Machine-learning estimates, not calculations

formula  functional  remark  result
Pm-3m TiRe(110) on Imm2 Cu2GeTe3(010)  ML-predicted r²SCAN+rVV10  -  ideal work of separation (W_sep) 2.5 J/m²
Pmc21 AlGaN2(100) [wurtzite (11-20)]/R-3 BaSnF6(10-10) junction  ML-predicted r²SCAN+rVV10  -  ideal work of separation (W_sep) 1.9 J/m²
CuPd(110) on MoSi2(001) (molybdenum disilicide structure)  ML-predicted r²SCAN+rVV10  this method has passed no lab check, and failed one on pairs that react  separation work 4 J/m²
Immm Nb3B4(001)/Cmcm Fe3Al2Si4(021) junction  ML-predicted r²SCAN+rVV10  -  ideal work of separation (W_sep) 4 J/m²
Fm-3m MgS(100) on P63/mmc SrCuAs(10-10)  ML-predicted r²SCAN+rVV10  -  ideal work of separation (W_sep) 0.7 J/m²
P63/mmc MgMoN2(0001) on P6322 BaAl2O4(0001)  ML-predicted r²SCAN+rVV10  -  ideal work of separation (W_sep) 2.5 J/m²
Fm-3m Mg2Si(111)/F-43m GaN(110) junction  ML-predicted r²SCAN+rVV10  -  ideal work of separation (W_sep) 1.3 J/m²
Fm-3m Pb(100)/Fd-3m MgAl2O4(100) junction  ML-predicted r²SCAN+rVV10  this method failed a lab check: work of separation  ideal work of separation (W_sep) 0.8 J/m²
P213 PdGa(111) on R-3m Bi(0001)  ML-predicted r²SCAN+rVV10  -  ideal work of separation (W_sep) 1.3 J/m²
C2/m CoGe(001) on P-3m1 Ag2F(10-10)  ML-predicted r²SCAN+rVV10  -  ideal work of separation (W_sep) 2.1 J/m²
Fd-3m LaRh2(111)/Pm-3m RbHgF3(110) junction  ML-predicted r²SCAN+rVV10  this method failed a lab check: work of separation  ideal work of separation (W_sep) 3.1 J/m²
TiAl(101) coating on MoC(10−11)  ML-predicted r²SCAN+rVV10  this method has passed no lab check, and failed one on pairs that react  separation work 3.8 J/m²
Pm-3m TmMg(100)/P63/mmc Co(10-11) junction  ML-predicted r²SCAN+rVV10  -  ideal work of separation (W_sep) 3.3 J/m²
F-43m AlAs(111)A on R-3m Ba2PCl(0001)  ML-predicted r²SCAN+rVV10  -  ideal work of separation (W_sep) 0.5 J/m²
Fd-3m La2Hf2O7(110)/Pm-3m CsAu(110) junction  ML-predicted r²SCAN+rVV10  -  ideal work of separation (W_sep) 0.5 J/m²
Fm-3m TiN(100) on Pm-3m CoAl(100)  ML-predicted r²SCAN+rVV10  -  ideal work of separation (W_sep) 3.4 J/m²
P63/mmc Os(0001)/P6/mmm YSi2(10-10) junction  ML-predicted r²SCAN+rVV10  -  ideal work of separation (W_sep) 3.9 J/m²
Fm-3m BaO(100)/R-3m SmSI(0001) junction  ML-predicted r²SCAN+rVV10  -  ideal work of separation (W_sep) 0.3 J/m²
Fm-3m Pt(100)/I4/mmm Ca4P2O(001) junction  ML-predicted r²SCAN+rVV10  this method failed a lab check: work of separation  ideal work of separation (W_sep) 2.5 J/m²
P4/mmm FePt(100)/Fm-3m Cu(100) junction  ML-predicted r²SCAN+rVV10  -  ideal work of separation (W_sep) 3.3 J/m²
P63/mmc Ta3AlC2(0001)/Pmmn RuB2(110) junction  ML-predicted r²SCAN+rVV10  -  ideal work of separation (W_sep) 5.6 J/m²
W(110) coating on corundum-structured In2O3(01−12)  ML-predicted r²SCAN+rVV10  this method failed a lab check: a work of adhesion's change between two substrates  separation work 3.1 J/m²
Im-3m Fe(110)/I4/mcm Zr2Ni(211) junction  ML-predicted r²SCAN+rVV10  -  ideal work of separation (W_sep) 4.4 J/m²
P4/mmm TiAl(001)/F-43m AlAs(100) junction  ML-predicted r²SCAN+rVV10  this method failed a lab check: work of separation  ideal work of separation (W_sep) 3.6 J/m²
Fd-3m ZnCr2O4(100) on F-43m InP(100)  ML-predicted r²SCAN+rVV10  -  ideal work of separation (W_sep) 2.3 J/m²
Im-3m Ta(111)/P4/mmm MnAl(001) junction  ML-predicted r²SCAN+rVV10  -  ideal work of separation (W_sep) 4.5 J/m²
Ru(0001) coating on Mo2B(101)  ML-predicted r²SCAN+rVV10  this method has passed no lab check, and failed one on pairs that react  separation work 5.1 J/m²
P63/mmc Ru(0001) on Immm V3B4(001)  ML-predicted r²SCAN+rVV10  -  ideal work of separation (W_sep) 5.3 J/m²
Pm-3m NdHg(100) on Pm-3n V3Sb(100)  ML-predicted r²SCAN+rVV10  -  ideal work of separation (W_sep) 2.9 J/m²
P4/mbm V3B2(201)/Fm-3m Li3Sb(110) junction  ML-predicted r²SCAN+rVV10  this method failed a lab check: work of separation  ideal work of separation (W_sep) 2 J/m²
P-6m2 ZrTe(10-10)/C2/m BiS2(110) junction  ML-predicted r²SCAN+rVV10  this method failed a lab check: work of separation  ideal work of separation (W_sep) 0.3 J/m²
Pt(001) coating on V2C(111)  ML-predicted r²SCAN+rVV10  this method has passed no lab check, and failed one on pairs that react  separation work 4.8 J/m²